ML-r2SCAN+rVV10 gives a hexagonal Hf (0001)/trigonal CaSb2O6 (10-12) junction a shortest distance across of 2.00 Å.
ML-r2SCAN+rVV10 predicts that Im-3m Na(100) on Fd-3m C(100) has a shortest distance across of 2.41 Å.
ML-r2SCAN+rVV10 gives Immm Nb3B4(001) on Pnnm RuSb2(010) a shortest distance across of 2.61 Å.
ML-r2SCAN+rVV10 predicts that a hexagonal Sr (0001)/orthorhombic As2O5 (101) junction, lattice match 2 has a shortest distance across of 2.23 Å.
ML-r2SCAN+rVV10 gives a B2 HoHg (100)/rhombohedral Ba2PCl (10-14) junction a shortest distance across of 2.71 Å.
ML-r2SCAN+rVV10 gives a B1 MgO (100)/cubic YZn (100) junction a shortest distance across of 2.33 Å.
ML-r2SCAN+rVV10 gives an orthorhombic CaSc2O4 (100)/tetragonal Ca4Sb2O (001) junction a shortest distance across of 2.24 Å.
ML-r2SCAN+rVV10 predicts that R-3c Al2O3(01-12) on R-3m NaLuS2(10-14) has a shortest distance across of 2.23 Å.
ML-r2SCAN+rVV10 gives an orthorhombic IrSi (011)/cubic antiperovskite Na3OCl (100) junction a shortest distance across of 1.68 Å.
ML-r2SCAN+rVV10 predicts that P4/mmm TaRu(111) on P-3m1 Ge2As2Te5(0001) has a shortest distance across of 2.64 Å.
ML-r2SCAN+rVV10 gives a β-DyH2 (111)/orthorhombic KAs (001) junction a shortest distance across of 2.70 Å.
ML-r2SCAN+rVV10 predicts that Pnma PdGe(111) on P6/mmm ZnPt5(10-10) has a shortest distance across of 2.42 Å.
ML-r2SCAN+rVV10 gives Cmcm NbB(001) on P6/mmm AlB2(10-11) a shortest distance across of 1.79 Å.
ML-r2SCAN+rVV10 predicts that Pm-3n Nb3Pt(110) on C2/c Ba2ZnO3(001) has a shortest distance across of 1.97 Å.
ML-r2SCAN+rVV10 predicts that a tetragonal Hf3Si2 (111)/orthorhombic LaAsTe (001) junction has a shortest distance across of 2.64 Å.
ML-r2SCAN+rVV10 gives a rhombohedral BaGeF6 (11-20)/D0a Cu3Al (001) junction a shortest distance across of 2.01 Å.
ML-r2SCAN+rVV10 predicts that a cubic RuAl (110)/ilmenite-type CaSnO3 (0001) junction has a shortest distance across of 2.02 Å.
ML-r2SCAN+rVV10 predicts that a cubic InP (100)/tetragonal AlGaAs2 (100) [zincblende (110)] junction has a shortest distance across of 2.35 Å.
ML-r2SCAN+rVV10 predicts that C2/c CaAl4O7(100) on I41/amd Mo2N(001) has a shortest distance across of 2.05 Å.
ML-r2SCAN+rVV10 gives a TaN (10-11) [P-62m]/body-centered cubic W (111) junction a shortest distance across of 1.97 Å.
ML-r2SCAN+rVV10 gives a tetragonal Ga2Te5 (121)/cubic LiZn (110) junction, lattice match 3 a shortest distance across of 2.47 Å.
ML-r2SCAN+rVV10 predicts that a triclinic Nb2Se9 (001)/cubic Si (100) junction has a shortest distance across of 2.23 Å.
ML-r2SCAN+rVV10 gives a rhombohedral BaTiF6 (11-20)/trigonal Sb2Te (0001) junction a shortest distance across of 3.03 Å.
ML-r2SCAN+rVV10 predicts that a hexagonal TaB2 (0001)/NaCl-type KI (100) junction has a shortest distance across of 3.10 Å.
ML-r2SCAN+rVV10 gives a cubic Yb (111)/orthorhombic K2S3 (110) junction a shortest distance across of 2.58 Å.
ML-r2SCAN+rVV10 predicts that I41/amd YPO4(100) on P63/mmc Lu(10-10) has a shortest distance across of 2.19 Å.
ML-r2SCAN+rVV10 gives a zircon-type HfSiO4 (101)/hexagonal AlN (10-10) junction a shortest distance across of 1.81 Å.
ML-r2SCAN+rVV10 gives a tetragonal PdS (101)/rhombohedral ZnPtF6 (01-12) junction a shortest distance across of 2.13 Å.
ML-r2SCAN+rVV10 gives a trigonal Li2ZrF6 (10-11)/tetragonal ZrSiS (001) junction a shortest distance across of 2.51 Å.
ML-r2SCAN+rVV10 predicts that I41md NbP(101) on Pmmm KAuO2(001), fit 4 has a shortest distance across of 3.20 Å.
ML-r2SCAN+rVV10 predicts that a L12 ScRh3 (110)/hexagonal GaN (10-10) junction has a shortest distance across of 2.05 Å.
ML-r2SCAN+rVV10 predicts that P63/mmc Mg(0001) on Cmcm NiB(010), fit 2 has a shortest distance across of 2.38 Å.